At the ML-DFT (r2SCAN) level, a neutral Cu monovacancy (v_Cu) in cubic Cu3 V1 [Pm-3m, no. 221] (Cu-rich regime) shows a formation energy of 1.36 eV. According to ML-DFT (r2SCAN), CaPd6Bi [P-6m2] has a formation energy of -0.39 eV/atom. According to ML-r2SCAN+rVV10, Fm-3m Au(100) on Fd-3m LaPt2(111) (remark: this method failed a lab check) has a work of separation of 3.08 J/m². According to ML-DFT (r2SCAN), hexagonal Mo5 Sr2 Ta5 [P6/mmm, no. 191] has a plasma frequency of 3.58 eV. According to ML-r2SCAN+U, monoclinic As2 O15 V8 [C2/c, no. 15] has a predicted band gap of 0.21 eV. According to ML-r2SCAN with hybrid band edges, the GaN/amorphous Si0.8Ba0.2O1.8 interface (remark: a learned potential made the glass; this method failed a lab check) has an electron barrier of 3.20 eV. According to ML-RPBE, a (110) slab of tetragonal Al5 Cu1 K1 Pd4 Tb1 [I422, no. 97] has an adsorption energy of OH by RPBE of -1.41 eV. At the ML-r2SCAN+rVV10 level, the trigonal BiPO4(0001)/monoclinic BiSe2(10-1) interface (remark: this method failed a lab check) shows a work of separation of 0.59 J/m².